# Predictions of a model fitted to DFT for real and hypothetical materials

1. Lu$_{2}$Ti$_{3}$Se$_{7}$Te$_{2}$ [Pbcm], (100) facet: ML-DFT (r2SCAN) ionisation energy 5.49 eV
2. monolayer PbI2 on Ag(100): ML-r2SCAN+rVV10 with HSE06 band edges (remark: this method failed a lab check) n-type Schottky barrier height -0.25 eV
3. ZnRu$_{3}$P$_{2}$ [Pmc2$_{1}$]: ML-DFT (r2SCAN) Drude plasma frequency 2.45 eV
4. monolayer MoSe2 on Cd(0001): ML-r2SCAN+rVV10 with HSE06 band edges (remark: this method failed a lab check) n-type Schottky barrier height 0.38 eV
5. HfCO$_{4}$ [P$\bar{1}$], vanadium substitutional on Hf: ML-hybrid DFT (HSE06) (remark: further charges may be stable) (+/0) donor level above the valence band 1.22 eV
6. C$_{12}$H$_{8}$MnN$_{8}$ [P2$_{1}$]: ML-hybrid DFT (HSE06) predicted energy gap 3.32 eV
7. SrSn0.75Ti0.25O3/PbTiO3 on PbSnO3(001): an ML model of a dielectric-dependent hybrid + SOC (remark: this method failed a lab check) valence-band offset (SrSn$_{0.75}$Ti$_{0.25}$O$_{3}$ minus PbTiO$_{3}$) -1.47 eV
8. BaCu$_{7}$Mg$_{5}$ [Imm2]: ML-DFT (r2SCAN) Drude plasma frequency 4.50 eV
9. ScPtGa$_{2}$ [Cmcm]: ML-DFT (r2SCAN) predicted energy gap 0.00 eV
10. interface of Al$_{0.5625}$Ga$_{0.4375}$P$_{0.25}$Sb$_{0.75}$ with In$_{0.5625}$Ga$_{0.4375}$As$_{0.25}$P$_{0.75}$ on a (001) In$_{0.625}$Ga$_{0.375}$P substrate: ML-HSE06 + SOC (remark: this method failed a lab check) conduction-band offset (In$_{0.5625}$Ga$_{0.4375}$As$_{0.25}$P$_{0.75}$ minus Al$_{0.5625}$Ga$_{0.4375}$P$_{0.25}$Sb$_{0.75}$) -0.25 eV
11. Rb3AgO2 [Ibam]: ML-DFT (r2SCAN) static ε$_{r}$ 8.5
12. orthorhombic La$_{2}$TiO$_{5}$, C$_{\mathrm{i}}$ center, at the chemical potential limit most favorable to the defect: ML-r2SCAN with HSE06 band edges (remark: further charges may be stable) ΔH$_{f}$ (E$_{F}$ = E$_{VBM}$ + E$_{g}$/2) 2.34 eV
13. B$_{6}$Co$_{38}$Fe$_{40}$Hf$_{16}$ metallic glass: ML-DFT (r2SCAN) (remark: a learned potential made the glass; the modulus is about 15% above a fully relaxed glass's) Young's modulus 142 GPa
14. LiZn(100) [Fd$\bar{3}$m]/MgAl$_{2}$Se$_{4}$(0001) [R$\bar{3}$m] Schottky contact, coincidence cell 2: ML-r2SCAN+rVV10 with HSE06 band edges (remark: this method failed a lab check) n-type Schottky barrier height -0.05 eV
15. Ag$_{2}$KCoF$_{6}$ [Immm]: ML-r2SCAN+U (remark: without LO-TO splitting) highest Γ-point phonon frequency 520 1/cm
16. K$_{3}$Cd$_{2}$ZnF$_{9}$ [P$\bar{3}$m1]: ML-DFT (r2SCAN) electron effective mass m* 0.49 m_e